Every entry in this file is a machine-learned estimate of what the listed functional would return, not a calculated or measured result. Some random noise has been added.

Here the segregation energy (dopant energy at the best interface site minus that inside the semiconductor) for substitutional B at the V/Si(110) interface (remark: an idealized interface) is given by ML-predicted r2SCAN meta-GGA as about -1.9 eV.
We consider a manganese atom occupying a germanium lattice site complexed with a niobium interstitial (Mn_Ge–Nb_i) in zinc-blende SiGe (F-43m, ordered mixed crystal), for which the ML-predicted HSE06 hybrid DFT binding energy (positive if they attract) (between neutral defects) is 2.5 eV.
ML-predicted r2SCAN meta-GGA puts the relaxed separation work for Sn(100) deposited over C at 7.1 atoms per nm² on rhenium diboride-type ReB₂(112̄0) (remark: not checked against measurements) at 1.0 J/m^2.
Q: What is the ML-predicted HSE06 hybrid DFT binding energy E_b (neutral pair from neutral constituents, positive if bound) for the Se_Ge–Fe_Si center in zinc-blende SiGe (long-range-ordered alloy)? A: 2.3 eV.
The table lists the ML-predicted HSE06 hybrid DFT pairing energy (positive if bound) for neutral defects for F on O's site next to interstitial H in alpha-quartz GeO2 (P3121) as 0.9 eV.
Turning to a single As atom replacing S next to a single Ta atom replacing W in 1L-WS₂, the ML-predicted HSE06 hybrid DFT complex binding energy (sum of the two neutral formation energies minus that of the neutral pair) amounts to 0.72 eV.
Estimated binding energy (positive if they attract) (between neutral defects) for the Bi-Br pair (BiO–BrO) in A-La₂O₃ (ML-predicted HSE06 hybrid DFT): 2.1 eV.
Next is the As_N-Pdᵢ complex in Ga1 N1, where ML-predicted HSE06 hybrid DFT puts the binding energy (positive if they attract) (between neutral defects) at 1.1 eV.
